Surrogate-model predictions

- TiSi (210) covered by Mo5Si3 (100): surrogate r2SCAN+rVV10 work of separation 3.88 J/m²